Calculated results with some random noise added

approximate HSE06 predicts that Cl on O's site next to Zr on Al's site in α-Al2O3 (R-3c) (remark: some electrons of Cl_O–Zr_Al(-3) may be the host's own; the host may rearrange around Cl_O(-1)) has a binding energy (positive if they attract) (Cl_O(-1) + Zr_Al(-1) + e⁻ → Cl_O–Zr_Al(-3)) of 1.3 eV.

approximate HSE06 predicts that diffusion of arsenic-site selenium via arsenic vacancies in AsGa (doubly positive) (remark: The guest and the vacancy have formal charges of one sign, so they may repel, and be kept together only by the definition) has a migration barrier (in all three dimensions) of 2.6 eV.

approximate HSE06 predicts that a molybdenum-on-indium substitution adjacent to a carbon-on-oxygen substitution in cubic In₂O₃ (remark: C_O–Mo_In(+6) has rearranged away from the named sites; C_O–Mo_In(+6) may not be converged; the host may rearrange around C_O–Mo_In(+6); a level of C_O–Mo_In may be missing) has a transition level above valence band (+6/+3) of 1.08 eV.

approximate HSE06 gives a substitutional bismuth dopant adjacent to a substitutional bismuth dopant in Ge a transition level above valence band (+2/0) of 0.73 eV.

approximate HSE06 gives a hydrogen interstitial adjacent to an oxygen-on-carbon substitution in 4H-CSi a binding energy (positive if they attract) (O_C(+2) + H_i(-1) → O_C–H_i(+1)) of 1.91 eV.

approximate HSE06 gives a phosphorus-on-silicon substitution adjacent to a phosphorus-on-silicon substitution in zircon (O₄SiZr) a binding energy (positive if they attract) (between neutral defects) of 1.37 eV.

approximate HSE06 gives interstitial bromine (Brᵢ) diffusion in GaP (singly negative) (remark: The lowest form's or the saddle's largest moves, in the smaller cell and then in HSE06, add up to over 0.8 Å, so HSE06's value is less sure) a migration barrier (in all three dimensions) of 1.34 eV.

approximate HSE06 predicts that Si on B's site next to a vacancy of B in cubic BAs (F-43m) has a binding energy (positive if they attract) (Fermi level at the valence band's top) of 0.55 eV.

approximate HSE06 predicts that interstitial fluorine (Fᵢ) diffusion in wurtzite BeO (singly negative) has a migration barrier (within the (0 0 1) plane) of 0.74 eV.

approximate HSE06 gives N on O's site next to a vacancy of Mg in MgO (Fm-3m) (remark: N_O–v_Mg(+5) may not be converged; N_O–v_Mg(+3) can rearrange into a lower defect; N_O–v_Mg can rearrange into a lower defect) a transition level above valence band (+5/+3) of 0.35 eV.

approximate HSE06 gives a hydrogen interstitial adjacent to a lanthanum-on-calcium substitution in CaF₂ (Fm3̄m) (remark: the host may rearrange around La_Ca–H_i(-1)) a transition level above valence band (0/-1) of 9.32 eV.

approximate HSE06 predicts that a calcium-on-gallium substitution adjacent to a boron-on-gallium substitution in GaN has a transition level above valence band (0/-1) of 1.14 eV.